Estimates, from a fitted model

# ML-estimated work function Φ [eV]; ML-estimated volume per atom [Å³]
NiAu2 is 5.16 14.87
Ni₂CsP₂ is 1.29 21.2
elemental fluorine is 6.54 15.15
Ta₀.₂Cr₀.₈B₁.₉₂ is 5.04 8.06
Al₂GeS is 5.01 21.8
Ni₃FeSm is 3.69 14.53
Mn₄Co₃Ho₂Ba₃ is 2.56 25.6
MnZr₂Er₆ is 3.30 26.7